Learned estimates of DFT results for possibly hypothetical materials (not calculations)

When NSF₃ [P1] is calculated with ML-r²SCAN+rVV10, the F_vib including zero-point energy at 100 K is 75.5 meV atom⁻¹.
When BaMg₃TiN₄ [Cm] is calculated with ML-DFT-r2SCAN, the F_vib including zero-point energy at 100 K is 66.8 meV atom⁻¹.